Estimated by a model fitted to DFT

hexagonal technetium (0001) with a hexagonal nickel nitride (11-21) overlayer was studied in estimated r²SCAN+rVV10, where its W_sep equals 4.6 J/m2.
Within estimated r²SCAN+rVV10, Fm-3m HfN(100) on P21/m Ta2Se3(10-1) is found to have a W_sep of 1.4 J/m2.